In place of calculations or measurements, all entries below give a machine-learned model's estimate of what the named method would yield. Some random noise has been added.

For Cd on the Ge sublattice and one Se atom in place of a host O atom side by side in quartz-type GeO2, the defect-pair binding energy (all species neutral, positive for attraction) expected from surrogate HSE06 is 2.9 eV.
Using surrogate HSE06, we find that the neutral-state binding energy for Ba on the Ce sublattice and H on the O sublattice side by side in fluorite CeO2 is 0.53 eV.
For a system consisting of substitutional N on the Se site directly beside H occupying one Se site in bulk 2H-WSe2 (remark: all defects neutral), the surrogate HSE06 pair binding energy is about 0.62 eV.
Method: surrogate HSE06; property: binding energy (separated minus paired, all defects neutral); structure: the V_S defect immediately neighbouring Ge occupying one Mo site in MoS2 (P63/mmc); value: 1.9 eV.
